The (100) surface of Sb2SeS5 in P21/m was studied in ML-r2SCAN+rVV10, where its ionization potential (IP) equals 5.64 eV.

Within ML-DFT (r2SCAN), GaTlTe₂(110) surface in I-42d is found to have an ionization potential (IP) of 5.14 eV.

Within ML-DFT (r2SCAN), CdCa₅Sb₂As₂C(11-2) surface in P2 is found to have an ionization potential (IP) of 3.65 eV.

ScIn₃O₆(111) surface in Ia-3 was studied in ML-DFT (r2SCAN), where its ionization potential (IP) equals 6.32 eV.